Estimates for ideal, clean interfaces

ML-estimated r²SCAN+rVV10 run on Hf2Ge (112) (I4/mcm) on top of CoSn (0001) (P6/mmm) finished: work of interfacial separation = 4.1 J m-2
ML-estimated r²SCAN+rVV10 run on Fm-3m Co(100) on Pm-3n Nb3Au(100) finished: work of interfacial separation = 4 J m-2
ML-estimated r²SCAN+rVV10 run on I4/mcm Cr5B3(101) on Pm-3m PrMg(110) finished: work of interfacial separation = 3.4 J m-2
ML-estimated r²SCAN+rVV10 run on PdGe (111) (Pnma) on top of CoPt (100) (P4/mmm) finished: work of interfacial separation = 3.5 J m-2
ML-estimated r²SCAN+rVV10 run on CuAu (101) in contact with Zr-terminated SrZrO3 (010) (orthorhombic perovskite type) (remark: this method failed a lab check: a work of adhesion's change between two substrates) finished: work of separation (WoS) = 1.1 J m-2
ML-estimated r²SCAN+rVV10 run on W (110) (Pm-3n) on top of Ag (111) (Fm-3m) finished: work of interfacial separation = 3.2 J m-2
ML-estimated r²SCAN+rVV10 run on TaIr3 (111) (Pm-3m) on top of RuGa2 (001) (Fddd) (remark: this method failed a lab check: work of separation) finished: work of interfacial separation = 4.7 J m-2
ML-estimated r²SCAN+rVV10 run on Pt(001) on LiF(110) (rock salt structure) (remark: this method failed a lab check: a work of adhesion's change between two substrates) finished: work of separation (WoS) = 0.6 J m-2
ML-estimated r²SCAN+rVV10 run on NiAl (110) in contact with Ti-terminated Ti5Si3 (10−11) (Mn5Si3 type) (remark: this method has passed no lab check, and failed one on pairs that react) finished: work of separation (WoS) = 3.2 J m-2
ML-estimated r²SCAN+rVV10 run on AuSn4 (110) (Ccce) on top of HfRu (110) (Pm-3m) finished: work of interfacial separation = 2.6 J m-2
ML-estimated r²SCAN+rVV10 run on R-3m Ba3Nb2O8(0001) on P-3m1 Ba5Nb4O15(0001) finished: work of interfacial separation = 1.6 J m-2
ML-estimated r²SCAN+rVV10 run on ThSe2 (101) (Pnma) on top of CsBr (110) (Pm-3m) finished: work of interfacial separation = 0.2 J m-2
ML-estimated r²SCAN+rVV10 run on Ni3S2 (10-11) (R32) on top of YSe (100) (Fm-3m) finished: work of interfacial separation = 1.8 J m-2
ML-estimated r²SCAN+rVV10 run on Bi2OS2 (001) (P4/nmm) on top of TiO2 (100) (P4_2/mnm) finished: work of interfacial separation = 0.4 J m-2
ML-estimated r²SCAN+rVV10 run on Ca (111) (Fm-3m) on top of V3Sb (100) (Pm-3n) finished: work of interfacial separation = 1.9 J m-2
ML-estimated r²SCAN+rVV10 run on Ba2ZrS4 (001) (I4/mmm) on top of Si2CN4 (100) (Aea2) finished: work of interfacial separation = 0.7 J m-2